Estimated by a model fitted to DFT

BeO (space group P63mc), nitrogen migration by the interstitial mechanism, wurtzite, charge +3 by estimated HSE06 => rate-limiting migration barrier 2.03 eV
lanthanum aluminate (LaAlO3) (space group R-3c), vanadium interstitial migration, rhombohedral, charge state +1 by ML-estimated r2SCAN => migration barrier 1.63 eV
GaAs, interstitial C atom [-1], zinc-blende by ML-r2SCAN => energy barrier for diffusion (excluding formation) 0.93 eV
ZrO2 (space group P21/c), Re interstitial [0], monoclinic by surrogate r2SCAN => migration enthalpy 2.64 eV
ZnS, 0 state of Sn(Zn) diffusing via V(Zn), zinc-blende by estimated r2SCAN => hopping barrier for long-range diffusion 1.79 eV
C, Ti substituting C and migrating via a C vacancy in charge state 0, diamond-cubic by surrogate HSE06 => energy barrier for diffusion (excluding formation) 8.9 eV
In2O3 (space group Ia-3), Te substituting O and migrating via a O vacancy [+2], bixbyite by estimated r2SCAN => migration barrier 2.61 eV
InP (space group F-43m), -4 state of the Ba_In-V_In pair, zinc-blende by ML-predicted r2SCAN => migration barrier 2.2 eV
MoS2 (space group P63/mmc), tungsten migration by the interstitial mechanism, bulk 2H, charge +6 by surrogate r2SCAN => migration barrier 1.59 eV
Y3Al5O12, In on interstitial sites carrying total charge +1, garnet by surrogate r2SCAN => hopping barrier for long-range diffusion 0.71 eV
GeO2 (space group P42/mnm), Ba migration by the vacancy mechanism, rutile, on Ge's site, paired with a vacancy of Ge, charge -6 by ML-predicted r2SCAN => migration enthalpy 2.69 eV
LiTaO3, interstitial Co atom with charge +1, rhombohedral by ML-r2SCAN => migration energy 1.34 eV